Estimated by a model fitted to DFT

Calculations on the cubic Au(111)/orthorhombic FeAl6(001) interface with estimated r2SCAN+rVV10 yield a work of interfacial separation of 2.77 J/m².